{"compound": "tetragonal AgAs2Ga3Se2", "space_group": "P-4m2", "system": "S_{As}", "method": "ML-r2SCAN with HSE06 band edges", "remark": "further charges may be stable", "transition level ε(0/+1) measured from the VBM [eV]": 0.96}
{"compound": "orthorhombic NpTe3", "space_group": "Cmcm", "method": "ML-DFT-PBEsol", "electrical resistivity at 300 K [μΩ-cm]": 50}
{"compound": "MnSi on H-terminated diamond(110)", "method": "ML-DFT-r2SCAN", "specific interface energy γ_i [J m-2]": 1.83}
{"compound": "hexagonal C3Hf2Nb", "space_group": "P6_3mc", "method": "ML-DFT-r2SCAN", "plasma frequency [eV]": 3.60}
{"compound": "rhombohedral CaP5Zr4", "space_group": "R-3m", "method": "ML-PBEsol + spin-orbit coupling", "electrical resistivity at 300 K [μΩ-cm]": 32.7}
{"compound": "melt-quenched amorphous SnTaBaOx (Sn:Ta:Ba = 71:16:13)", "method": "ML-r2SCAN with HSE06's shift", "remark": "a learned potential made the glass; this method failed a lab check", "estimated Tauc band gap [eV]": 3.22}
{"compound": "triclinic CsKS3Si", "space_group": "P-1", "method": "ML-r2SCAN+rVV10", "hole effective mass m_h* [m0]": 4.2}
{"compound": "InGaAs (In content 43.75%)/GaAs0.25P0.6875Sb0.0625 heterojunction, pseudomorphic on AlAs(001)", "method": "ML-HSE06 + spin-orbit coupling", "remark": "this method failed a lab check", "conduction band offset of GaAs0.25P0.6875Sb0.0625 with respect to In0.4375Ga0.5625As [eV]": 0.54}
{"compound": "tetragonal ordered In0.5Al0.5Sb", "space_group": "I-42d", "system": "Al vacancy diffusion, ion charge: 3, path: the easiest", "method": "ML-HSE06 on a learned potential's paths", "migration barrier [eV]": 1.79}
{"compound": "trigonal Ca3Ga10Sc12Ta5", "space_group": "P321", "system": "(10-10) slab", "method": "ML-DFT-r2SCAN", "WF [eV]": 3.36}
{"compound": "Na4PbSe4", "space_group": "P-1", "system": "Cl on Se's site", "method": "ML-DFT-HSE06", "remark": "further charges may be stable", "transition level ε(0/+1) measured from the VBM [eV]": 1.31}
{"compound": "Hf4SiC3", "space_group": "R-3m", "method": "ML-DFT-r2SCAN", "rigidity modulus [GPa]": 147}
{"compound": "tetragonal AuGaSe2", "space_group": "I-42d", "system": "(1 1 1) slab", "method": "ML-r2SCAN+rVV10", "surface formation energy [J m-2]": 0.38}
{"compound": "CsCdBr3", "space_group": "P63/mmc", "system": "Ba on Cs's site", "method": "ML-r2SCAN+rVV10 with HSE06 band edges", "remark": "further charges may be stable", "transition level ε(0/+1) measured from the VBM [eV]": 3.26}
{"compound": "tetragonal Ra3S5Ti", "space_group": "I4/mcm", "system": "V_{S}×, S-rich", "method": "ML-r2SCAN+rVV10", "formation enthalpy [eV]": 3.84}
{"compound": "Ca2Co2WPdGa2", "space_group": "Pnma", "method": "ML-DFT-r2SCAN", "plasma frequency [eV]": 2.00}